According to ML-r2SCAN+rVV10 with HSE06 band edges, Bi(0001) on top of polar orthorhombic hafnia-structured ZrO₂(100) has an n-SBH of 1.59 eV.

At the ML-r2SCAN+rVV10 with HSE06 band edges level, CuZn(110) on top of baddeleyite-structured ZrO₂(001) shows an n-SBH of 1.20 eV.

At the ML-r2SCAN+rVV10 with HSE06 band edges level, Sn(100) on top of CaZrO₃(001) shows an n-SBH of 1.69 eV.

According to ML-r2SCAN+rVV10 with HSE06 band edges, Ca(111) on top of CdF₂(110) has an n-SBH of -0.12 eV.

According to ML-r2SCAN+rVV10 with HSE06 band edges, Pd(111) on top of LaGaO₃(100) has an n-SBH of 2.61 eV.

According to ML-r2SCAN+rVV10 with HSE06 band edges, Sc(0001) on AlPO4(10−12) (berlinite structure) has an n-SBH of 2.29 eV.

According to ML-r2SCAN+rVV10 with HSE06 band edges, Re(0001) on HfO2(001) (tetragonal zirconia structure) has an n-SBH of 2.01 eV.

At the ML-r2SCAN+rVV10 with HSE06 band edges level, Tl(0001) on In2O3(11−20) (corundum structure) shows an n-SBH of -0.57 eV.

At the ML-r2SCAN+rVV10 with HSE06 band edges level, Na(110) on NaTaO3(120) (orthorhombic perovskite structure) shows an n-SBH of -0.39 eV.

According to ML-r2SCAN+rVV10 with HSE06 band edges, CuPd(110) on top of Ta₃N₅(110) has an n-SBH of 0.62 eV.

At the ML-r2SCAN+rVV10 with HSE06 band edges level, Pb(001) on Y2Si2O7(111) (thortveitite structure) shows an n-SBH of 2.56 eV.

According to ML-r2SCAN+rVV10 with HSE06 band edges, Pd(111) on top of LiCl(110) has an n-SBH of 4.32 eV.

At the ML-r2SCAN+rVV10 with HSE06 band edges level, TiN(001) on top of SrF₂(110) shows an n-SBH of 2.10 eV.

According to ML-r2SCAN+rVV10 with HSE06 band edges, Hf(0001) on top of AlN(112̄0) has an n-SBH of 2.35 eV.

At the ML-r2SCAN+rVV10 with HSE06 band edges level, In(101) on LaGaO3(100) (orthorhombic perovskite structure) shows an n-SBH of 1.69 eV.

According to ML-r2SCAN+rVV10 with HSE06 band edges, AgMg(110) on top of Hf-terminated SrHfO₃(101) has an n-SBH of 1.94 eV.